Estimates, from a fitted model

For each compound: ML-estimated band gap [electron volts]; ML-estimated linear thermal expansion coefficient [10⁻⁶/K]
Si$_{0.7}$Ge$_{0.3}$O$_2$: 7.3 10.4
GeV4O8: 0.9 10.3
Rb$_2$PtBr$_6$ (rubidium hexabromoplatinate): 1.8 42.4
Cu2Zn0.6Cd0.4SnS4 [I-4]: 1.4 9.3
TaAg2S8P2: 1.9 14.2
NaNdC$_2$N$_4$: 3.9 16.4
Pr$_2$S$_4$Zn [No. 220]: 2.6 12.1
Mn0.52Zn0.48SiN2: 3.8 5.0
CsCdSbS$_3$: 2.5 20.2
Cs$_3$Sb$_{1.11}$Bi$_{0.89}$Cl$_9$: 2.8 33.3
BaV$_4$Se$_8$: 0.26 14.5
MgHg3S4: 1.5 4.2
BiAgO2: 2.1 9.6
Na$_2$SiAg$_2$Se$_4$: 2.4 19.9
CoNa0.2Ag0.8O2 [R-3m, No. 166]: 1.3 9.3
Zn$_5$Hg(In$_2$S$_5$)$_3$: 2.6 9.5
CuZn$_2$AlS$_4$ [No. 82]: 3.2 7.7
Cs4Ge(NbO3)4: 3.3 15.0
ZnI$_{1.92}$Cl$_{0.08}$O$_6$: 4.0 26.2
BaMg$_4$S$_5$: 3.8 13.3
BiFe$_2$LiO$_5$: 1.8 10.7
Al0.03Ga0.97As [F-43m]: 1.5 6.2
Rb(PTe2)2: 1.4 25.7
Zn$_{0.95}$Ni$_{0.05}$O: 3.3 5.0
Ga3SbN2: 0.9 6.5
Ni$_{0.98}$Fe$_{0.02}$S: 0.36 14.3
Cu$_{1.26}$Co$_{0.54}$O: 1.6 9.9
Cu$_2$MgGeTe$_4$: 1.0 8.7
CsSrYS$_3$ [No. 62]: 3.8 15.5
Ba$_{14}$YAlSe$_8$S$_9$: 3.0 15.1
CaH$_2$RuO$_4$: 1.3 12.9
MgFe$_4$Ni$_{0.95}$Cu$_{0.05}$O$_8$: 1.9 9.1